These calculated values have been blurred a little, so none is exact

The Ba_Hf-In_Hf pair in baddeleyite-type HfO2 was studied in approximate HSE06 (remark: the host may rearrange around Ba_Hf–In_Hf(0); the host may rearrange around Ba_Hf–In_Hf(-1)), where its transition level above valence band (0/-1) equals 0.61 eV.